Calculated results with some random noise added

Crystal & Symmetry & System & Method & Remark & Result \\
\hline
ferroelectric orthorhombic HfO2 & - & nearest-neighbor pair of Y on the Hf site and Sr on the Hf site & approximate HSE06 & - & binding energy of the complex formed via Sr_Hf(0) + Y_Hf(-1) → Sr_Hf–Y_Hf(-1) 0.37 eV \\
monoclinic ZrO2 & P21/c & Sc on Zr's site next to Ta on Zr's site & approximate HSE06 & - & energy released by the reaction Sc_Zr(-1) + Ta_Zr(+1) → Sc_Zr–Ta_Zr(0) -0.2 eV \\
ZnTe & F-43m & interstitially diffusing W carrying total charge 0, zinc-blende, unpaired electrons: 4 & approximate HSE06 & The search reached its limit of time before it had tried every likely hop, so a lower path is likelier than usual & activation energy for migration (in all three dimensions) 1.34 eV \\
wurtzite GaN & - & S in place of one N atom beside a F_N substitution & approximate HSE06 & - & binding energy (positive if they attract) (F_N(+2) + S_N(+1) → F_N–S_N(+3)) -0.94 eV \\